{"compound": "MgPd2Bi", "space_group": "R3", "method": "ML-r2SCAN, quasi-harmonic to first order", "mean linear thermal expansion at 300 K by r2SCAN [10⁻⁶/K]": 18.1}
{"compound": "V3B2", "space_group": "P4/mbm, no. 127", "method": "ML-r2SCAN", "mean linear thermal expansion at 300 K [ppm/K]": 5.5}
{"compound": "TaIr3", "space_group": "Pm-3m", "method": "ML-r2SCAN", "mean linear thermal expansion at 300 K [ppm/K]": 6.0}
{"compound": "ZrTi2Ni9", "space_group": "R-3m, no. 166", "method": "ML-r2SCAN", "mean linear thermal expansion at 300 K [ppm/K]": 9.9}
{"compound": "Ta3V9SiN3", "space_group": "P321, no. 150", "method": "ML-r2SCAN", "mean linear thermal expansion at 300 K [ppm/K]": 6.0}
{"compound": "Zr3Nb2Ga2Mo3C6", "space_group": "I4mm, no. 107", "method": "ML-r2SCAN, quasi-harmonic to first order", "mean linear thermal expansion at 300 K by r2SCAN [10⁻⁶/K]": 6.4}
{"compound": "MgMn2Pd3", "space_group": "Pmmm, no. 47", "method": "ML-r2SCAN, quasi-harmonic to first order", "mean linear thermal expansion at 300 K by r2SCAN [10⁻⁶/K]": 13.4}
{"compound": "Cu3ZnSe4", "space_group": "P-43m", "method": "ML-r2SCAN+rVV10", "mean linear thermal expansion at 300 K [ppm/K]": 8.6}
{"compound": "HgWO4", "space_group": "I-4", "method": "ML-r2SCAN, quasi-harmonic to first order", "mean linear thermal expansion at 300 K by r2SCAN [10⁻⁶/K]": 10.7}
{"compound": "CoGa4Pt", "space_group": "I4/mcm", "method": "ML-r2SCAN, quasi-harmonic to first order", "mean linear thermal expansion at 300 K by r2SCAN [10⁻⁶/K]": 15.0}
{"compound": "V6Fe5Ru", "space_group": "Pmmn, no. 59", "method": "ML-r2SCAN, quasi-harmonic to first order", "mean linear thermal expansion at 300 K by r2SCAN [10⁻⁶/K]": 8.9}
{"compound": "CaRhAl", "space_group": "Pnma, no. 62", "method": "ML-r2SCAN", "mean linear thermal expansion at 300 K [ppm/K]": 12.4}